Output of a DFT surrogate (not calculations):

We ran ML-r²SCAN on TiW$_{2}$Mn (F$\bar{4}$3m, No. 216) and found that its Drude plasma frequency is 5.0 eV.

When cubic Hf2MgCuAu4 (Fm-3m) is calculated with ML-r²SCAN, the intrinsic resistivity at 300 K is 30 μΩ cm.

We ran ML-r²SCAN on the ScTa$_{3}$C$_{4}$ (101) surface (C2/m, No. 12) and found that its surface energy is 1.7 J m⁻².

When NaSr$_{3}$NpO$_{6}$ (R$\bar{3}$c, No. 167) is calculated with ML-r²SCAN, the hole mass is 17 m0.

We ran ML-HSE06 on Sr$_{2}$AlTaO$_{6}$ (R$\bar{3}$m, No. 166) and found that its estimated VBM–CBM gap is 5.0 eV.

We ran an ML model of a dielectric-dependent hybrid + SOC on a LaAl$_{0.75}$Sc$_{0.25}$O$_{3}$/LaGa$_{0.5}$Sc$_{0.5}$O$_{3}$ heterostructure, pseudomorphic on Ba$_{0.5}$Ca$_{0.5}$Sn$_{0.75}$Ti$_{0.25}$O$_{3}$(001) (remark: this method failed a lab check) and found that its conduction band offset (second layer relative to the first layer) is 0.6 eV.

When a neutral missing Ag atom ($\mathrm{V_{Ag}}$) in Cs$_{5}$AgP$_{2}$ (P6$_{3}$/mmc, No. 194) (Ag-rich) is calculated with ML-r²SCAN, the formation enthalpy is 1.2 eV.

We ran ML-r2SCAN+U on LuCrRuO6 (P213) and found that its effective mass of electrons is 6 m0.

We ran ML-r²SCAN on CaAuInAl (Cmc2$_{1}$, No. 36) and found that its shear modulus G is 40 GPa.

When Ag2InSbO6 (Imma) is calculated with ML-r2SCAN+rVV10, the estimated VBM–CBM gap is 0.1 eV.

We ran an ML model of the study of a defect (r2SCAN, against HSE06's band edges, with one trapped carrier's self-interaction removed) on Si on the Ge site ($\mathrm{Si_{Ge}}$) in GaGeO$_{3}$ (P$\bar{3}$1m, No. 162) (remark: further charges may be stable) and found that its mid-gap defect formation energy in the most favourable chemical-potential limit is 0.4 eV.

We ran ML-r2SCAN+rVV10 on BaCuSbH (P4/nmm, No. 129) and found that its shear modulus G is 24 GPa.

When Na$_{2}$Zr$_{7}$N$_{10}$ (C2/m, No. 12) is calculated with ML-r²SCAN, the hole mass is 1.3 m0.

When InLuMoB$_{6}$ (Pbam, No. 55) is calculated with ML-r²SCAN, the shear modulus G is 148 GPa.

We ran ML-HSE06 on Fe$_{4}$CoBiCl$_{8}$O$_{5}$ (P1, No. 1) and found that its high-frequency relative permittivity is 4.2.

We ran ML-r2SCAN+rVV10 on amorphous Ta79Ti17Hf4 oxide (remark: a learned potential made the glass) and found that its formation energy relative to the pure elements is -3.1 eV atom⁻¹.